* BeMgVF6 [P-31m]: ML-r²SCAN+U magnetization 0.270 T
* tetragonal NiRh4MgAl2 [P4/mmm, No. 123]: ML-r2SCAN magnetization 0.253 T